Surrogate-model predictions

formula	functional	remark	interfacial work of separation [J m-2]
Cu₁₅Si₄(100)/RbH(100) stack	estimated r2SCAN+rVV10	this method failed a lab check: work of separation	0.93
P-3m1 Sc2C(0001) on P-62m TaN(11-20)	estimated r2SCAN+rVV10	-	4.2
Be(101̄1)/LaMg(100) stack	estimated r2SCAN+rVV10	-	2.55
Ti₂GaN(0001)/Ca₂Sn(001) stack	estimated r2SCAN+rVV10	this method failed a lab check: work of separation	2.09
NiB(110)/Ga₂AsP(001) [zincblende (100)] stack	estimated r2SCAN+rVV10	this method failed a lab check: work of separation	2
ScPd₃(100)/LaSeF(101̄0) stack	estimated r2SCAN+rVV10	this method failed a lab check: work of separation	0.79
cubic LaAlO₃(100)/Bi₂SiO₅(100) stack	estimated r2SCAN+rVV10	-	2.3
NaF(001)/AgMg(110) interface	estimated r2SCAN+rVV10	this method failed a lab check: a work of adhesion's change between two substrates	0.42
Ba(110) on SnO2-ended BaSnO3(001) (cubic perovskite structure)	estimated r2SCAN+rVV10	this method failed a lab check: a work of adhesion's change between two substrates	2.88
Pm-3m YPt3(110) on Pm-3m CsPbCl3(100)	estimated r2SCAN+rVV10	this method failed a lab check: work of separation	1.35
AgInO₂(011̄2)/InGaO₃(101̄2) stack	estimated r2SCAN+rVV10	-	1.84
LuS(100)/CoAsS(010) stack	estimated r2SCAN+rVV10	this method failed a lab check: work of separation	2.05
Fm-3m Co2MnSi(111) on Fm-3m Al(111)	estimated r2SCAN+rVV10	-	3.98
FePt(001)/BaAg₅(0001) stack	estimated r2SCAN+rVV10	-	2.63
P42/n Hf3Ge(100) on P4/nmm WO3(001)	estimated r2SCAN+rVV10	this method failed a lab check: work of separation	3.87
LiO(101̄2)/YNiSb(110) stack	estimated r2SCAN+rVV10	-	3.82
Ba₂ZnSb₂(010)/AgYTe₂(001) stack	estimated r2SCAN+rVV10	-	0.66
Ni₃Ge(110)/Cr₂AlC(0001) stack	estimated r2SCAN+rVV10	-	5.21
Sn-terminated Ti₂SnC(0001)/Rh(001) interface	estimated r2SCAN+rVV10	this method has passed no lab check, and failed one on pairs that react	4.31
CaGeN₂(101)/ZnCN₂(100) stack	estimated r2SCAN+rVV10	-	1.53
IrO₂(100)/NaHoS₂(101̄4) stack	estimated r2SCAN+rVV10	this method failed a lab check: work of separation	1.21
Bi₂Se₃(0001)/SrMg₂Sb₂(0001) stack	estimated r2SCAN+rVV10	-	0.41
FeGa₃(001)/AuBr(001) stack	estimated r2SCAN+rVV10	-	0.46
SrGa₄(112)/Na₃OCl(100) stack	estimated r2SCAN+rVV10	this method failed a lab check: work of separation	1.25
Si₃Ge(210) [diamond structure (310)]/As₂S₃(010) stack	estimated r2SCAN+rVV10	-	0.98
FeAl₃Si₂(110)/KLaTe₂(011̄2) stack	estimated r2SCAN+rVV10	this method failed a lab check: work of separation	0.74
Pm-3m NdCd(100) on Fd-3m SrPd2(100)	estimated r2SCAN+rVV10	-	3.01
LuS(100)/V₂GaC(0001) stack	estimated r2SCAN+rVV10	-	2.52
TiTc(110)/Cu(100) stack	estimated r2SCAN+rVV10	-	4.06
Cs(110)/LuIr₂(110) stack	estimated r2SCAN+rVV10	-	1.16
HfC(100)/V₅Si₃(110) stack	estimated r2SCAN+rVV10	-	3.89
CuAl₂(101)/Sc₅Ge₃(0001) stack	estimated r2SCAN+rVV10	-	2.72